Estimates, from a fitted model

Table. ML-estimated index n.
Sr₀.₃₄Ca₀.₆₆O: 1.85
H₆PdSO₇: 1.63
Zn₁.₀₀₂Te₀.₉₇Sb₀.₀₂₅₂P₀.₀₀₂₈: 2.82
KBa₂IO₆: 1.81
Al₀.₈₅Ga₀.₁₅N: 2.13
GeIn₄S₇: 2.70
Cs₂Mn₂S₃O₁₂: 1.58
Ba₃Lu₆AlTlTe₁₄: 2.97
Rb5Pt4F21: 1.54
Cs₅AlSe₄: 1.97
P2₁/c BaO₇WY₂: 2.07
K₂Cr₃Zn₂Se₁₂: 2.90
MgHg₂Te₃: 3.08
H₂Se: 1.84
K₂RbAlCO₅: 1.55
Sc₂SiB₂O₈: 1.84
RbWClO₃: 1.80
P4₂/n K₀.₀₁Mn₀.₀₁Fe₁.₀₅Ge₀.₉₆H₅.₉₉O₆: 1.71
Ba₃CdPtO₆: 2.15
As₁.₃₄Sb₀.₆₆O₃: 1.99
K₂Zn₂Au₄S₃O₁₈: 1.82
Fm3̄m N₂H₈PtBr₅.₁Cl₀.₉: 1.96
Ca₄Cu₂MoO₉: 2.05
BaCo₄B₂O₁₀: 2.21
P4/nmm CoOCl: 2.09
KZnH₃Se₃O₆: 1.79
Ca₃Fe₂(OH)₁₂: 1.76
RbYO₂: 1.84
O₁₂Pd₂Rb₂S₃: 1.69
Na₃VAsCO₇: 1.65
Zn₂Sr(BS₃)₂: 2.19
Sr₅Pr₁₂Ge₂O₂₇: 2.03